These calculated values have been blurred a little, so none is exact.

In the approximate r2SCAN meta-GGA description of Be on B's site next to a vacancy of N in BN (F-43m), the transition level above valence band (+1/0) is about 0.89 eV.
Applied to cubic PbTiO₃ (100) grown on ThOS (001), approximate r2SCAN+rVV10 with HSE06 band edges gives the conduction offset (film less substrate) as 2.5 eV.
For a solid solution of silver in tantalum at a temperature of 400 K, the segregation energy at the deepest site expected from approximate r2SCAN meta-GGA is about -0.12 eV.
Approximate r2SCAN meta-GGA puts the binding energy (positive if they attract) (v_Ge(0) + v_Si(0) → v_Ge–v_Si(0)) for the V_Ge–V_Si center in zinc blende Si₀.₅Ge₀.₅ (an ordered alloy) (remark: v_Ge–v_Si(0) can rearrange into a lower defect; v_Ge–v_Si can rearrange into a lower defect; v_Ge(0) can rearrange into a lower defect) at about 1.52 eV.
The predicted electron barrier for NbIr on GaN(0001) (remark: this method failed its lab check), using approximate r2SCAN with HSE06 band edges, is about 1.63 eV.
We report the approximate HSE06 hybrid DFT top of the highest hop in which the guest moves for V_O-mediated N_O diffusion in tetragonal tin(II) oxide (q = +1) as 1.58 eV.
The approximate r2SCAN meta-GGA functional places the upper bound on the migration barrier (within the (1 0 0) plane) for V_O-mediated S_O diffusion in θ-aluminum(III) oxide (q = 0) (remark: At the highest saddle the closed shell isn't the lowest electronic state) at about 5.76 eV.
For the metastable transition level below conduction band (0/-1) of the C_O–C_O center in monoclinic zirconium(IV) oxide (P2₁/c) (remark: a level of C_O–C_O may be missing), approximate HSE06 hybrid DFT yields about 0.72 eV.
For the segregation energy (from the interior of GaAs) of zinc substituted for gallium or indium at the interface between In₀.₂₅Ga₀.₇₅As and the GaAs(001) substrate (1.56×10¹⁴ per cm²), approximate r2SCAN meta-GGA yields -0.05 eV.
Checked the approximate r2SCAN meta-GGA energy relative to the main interface site (in place of Al, in the interior of In0.5Al0.5As) for beryllium substituted for aluminum or indium at the interface between In₀.₅Al₀.₅As and the InP(001) substrate (1.43×10¹⁴ per cm²) and got 0.07 eV.
We report the approximate r2SCAN+rVV10 with HSE06 band edges hole barrier from the lower sheet into the upper for a MoSeS/WSeTe van der Waals heterostructure (remark: this method failed a lab check: barrier for holes) as 1.39 eV.
If approximate HSE06 hybrid DFT is used for Hfᵢ migration in zircon-type ZrSiO₄ (q = +4), the resulting migration barrier (along [0 0 1]) is 1.45 eV.
Based on approximate r2SCAN+rVV10, the work of separation for the LuBiTe₃ bilayer (remark: this method failed a lab check: work of separation) is estimated at about 0.18 J/m².
The predicted transition level below conduction band (0/-1) for the B_Si–Fᵢ center in alpha-quartz silicon(IV) oxide (P3₂21) (remark: B_Si–F_i(0) can rearrange into a lower defect; B_Si–F_i can rearrange into a lower defect), using approximate HSE06 hybrid DFT, is about 4.4 eV.
The approximate HSE06 hybrid DFT data give the binding energy (positive if they attract) (between neutral defects) for the P_Si–Oᵢ center in 4H-carborundum (P6₃mc) as 0.84 eV.
Applied to a film of Nb₃Si₂ (110) on Sb₂S₃ (100) (remark: this method failed a lab check: a barrier's change between two metals on one substrate), approximate r2SCAN+rVV10 with HSE06 band edges gives the electron barrier as 0.4 eV.
We consider antimony substituted for arsenic or phosphorus at the interface between In₀.₅Al₀.₅As and the InP(001) substrate (0.72×10¹⁴ per cm²), for which the approximate r2SCAN meta-GGA segregation energy (from the interior of InP) is about -0.08 eV.
The approximate r2SCAN+rVV10 with HSE06 band edges prediction for the valence offset (film less substrate) of KLaTe₂ (101̄1) grown on LiNbO₃ (112̄0) is about 4.04 eV.
